Values estimated by a neural network for real and hypothetical materials (not simulated directly).

a-Ta₀.₇₈Hf₀.₁₅Sc₀.₀₇Ox by ML-r2SCAN with HSE06's shift (remark: a learned potential made the glass; this method failed a lab check) → estimated Tauc optical gap 4.73 eV
amorphous Si78Ge15Al7 oxide by ML-r2SCAN with HSE06's shift (remark: a learned potential made the glass; this method failed a lab check) → estimated Tauc optical gap 6.11 eV
amorphous H55Al27P18 oxide by ML-r2SCAN with HSE06's shift (remark: a learned potential made the glass; this method failed a lab check) → estimated Tauc optical gap 6.85 eV
amorphous Zr43Si39N18 oxide by ML-r2SCAN with HSE06's shift (remark: a learned potential made the glass; this method failed a lab check) → estimated Tauc optical gap 4.79 eV
a-Zr₀.₃₄Al₀.₃₂La₀.₂₁Ti₀.₁₃O₁.₇₄ by ML-r2SCAN with HSE06's shift (remark: a learned potential made the glass; this method failed a lab check) → estimated Tauc optical gap 4.61 eV
a-Se₀.₅₃Ge₀.₂₄Te₀.₂₃ by ML-r2SCAN with HSE06's shift (remark: a learned potential made the glass; this method failed a lab check) → estimated Tauc optical gap 1.25 eV
non-crystalline aluminum zirconium tantalum oxide (Zr/(Al+Zr+Ta) = 0.44, Ta/(Al+Zr+Ta) = 0.06) by ML-r2SCAN with HSE06's shift (remark: a learned potential made the glass; this method failed a lab check) → estimated Tauc optical gap 5.23 eV
a-Si₀.₄₄Nb₀.₄Ti₀.₁₆O₂.₂ by ML-r2SCAN with HSE06's shift (remark: a learned potential made the glass; this method failed a lab check) → estimated Tauc optical gap 4.46 eV
a-Si₀.₅₇B₀.₁₅Sr₀.₁₅Al₀.₁₃O₁.₇₁ by ML-r2SCAN with HSE06's shift (remark: a learned potential made the glass; this method failed a lab check) → estimated Tauc optical gap 6.85 eV
a-Si₀.₄₉Al₀.₂₉W₀.₂₂O₂.₀₈ by ML-r2SCAN with HSE06's shift (remark: a learned potential made the glass; this method failed a lab check) → estimated Tauc optical gap 4.56 eV
a-Si₀.₅₃Hf₀.₂₉B₀.₁₈O₁.₉₁ by ML-r2SCAN with HSE06's shift (remark: a learned potential made the glass; this method failed a lab check) → estimated Tauc optical gap 6.26 eV
amorphous Ba61Ge21La18 oxide by ML-r2SCAN with HSE06's shift (remark: a learned potential made the glass; this method failed a lab check) → estimated Tauc optical gap 4.43 eV
non-crystalline hafnium titanium bismuth germanium oxide (Ti/(Hf+Ti+Bi+Ge) = 0.11, Bi/(Hf+Ti+Bi+Ge) = 0.1, Ge/(Hf+Ti+Bi+Ge) = 0.1) by ML-r2SCAN with HSE06's shift (remark: a learned potential made the glass; this method failed a lab check) → estimated Tauc optical gap 4.27 eV
a-Si₀.₇₈B₀.₁₄P₀.₀₈Ox by ML-r2SCAN with HSE06's shift (remark: a learned potential made the glass; this method failed a lab check) → estimated Tauc optical gap 8.09 eV
a-B₀.₇₂Si₀.₂₈O₁.₆₄ by ML-r2SCAN with HSE06's shift (remark: a learned potential made the glass; this method failed a lab check) → estimated Tauc optical gap 8.08 eV
amorphous Al69Y25B6 oxide by ML-r2SCAN with HSE06's shift (remark: a learned potential made the glass; this method failed a lab check) → estimated Tauc optical gap 5.88 eV
amorphous B67Si33 oxynitride with 29% N by ML-r2SCAN with HSE06's shift (remark: a learned potential made the glass; this method failed a lab check) → estimated Tauc optical gap 5.37 eV
amorphous Cr79Zr21 oxide by ML-r2SCAN with HSE06's shift (remark: a learned potential made the glass; this method failed a lab check) → estimated Tauc optical gap 3.78 eV
amorphous Hf68La16Ba12Al4 oxide by ML-r2SCAN with HSE06's shift (remark: a learned potential made the glass; this method failed a lab check) → estimated Tauc optical gap 5.52 eV
a-Hf₀.₅₃Al₀.₂₅Si₀.₂₂O₁.₈₈ by ML-r2SCAN with HSE06's shift (remark: a learned potential made the glass; this method failed a lab check) → estimated Tauc optical gap 5.81 eV
amorphous Sc58Al29La13 oxide by ML-r2SCAN with HSE06's shift (remark: a learned potential made the glass; this method failed a lab check) → estimated Tauc optical gap 5.61 eV
amorphous aluminum zirconium hafnium oxynitride (Al₀.₅₈Zr₀.₂₄Hf₀.₁₈O₁.₂₂₃N₀.₃₂₅) by ML-r2SCAN with HSE06's shift (remark: a learned potential made the glass; this method failed a lab check) → estimated Tauc optical gap 4.14 eV
amorphous Ga82Al14Mo4 oxide by ML-r2SCAN with HSE06's shift (remark: a learned potential made the glass; this method failed a lab check) → estimated Tauc optical gap 3.72 eV
a-Ti₀.₈₈Hf₀.₀₉Bi₀.₀₃Ox by ML-r2SCAN with HSE06's shift (remark: a learned potential made the glass; this method failed a lab check) → estimated Tauc optical gap 3.97 eV